# Surrogate-model predictions for real and hypothetical materials (not simulated directly)

ML-r2SCAN predicts that LiZr$_6$Fe$_2$Ag$_3$O$_5$ [No. 58] has an ε″ (interband, 1.25 eV) of 22.